## TaZrN [#129]
ML-PBEsol + SOC results
intrinsic resistivity at 300 K: 20.9 μΩ·cm